Surrogate-model predictions

ScB12(111) (Fm-3m) on PaN(111) (Fm-3m)
functional: surrogate r²SCAN+rVV10
work of separation: 5.36 J/m²

Hf2Ge(101) (I4/mcm) on ZnGa2S4(100) (I-4)
functional: surrogate r²SCAN+rVV10
remark: this method failed a lab check: work of separation
work of separation: 1.52 J/m²

Rh2P(111) (Fm-3m) on Ag3AsS4(010) (Pmn21)
functional: surrogate r²SCAN+rVV10
remark: this method failed a lab check: work of separation
work of separation: 1.36 J/m²

ZnSiAs2(110) (I-42d) on Na2O(110) (Fm-3m)
functional: surrogate r²SCAN+rVV10
work of separation: 1.65 J/m²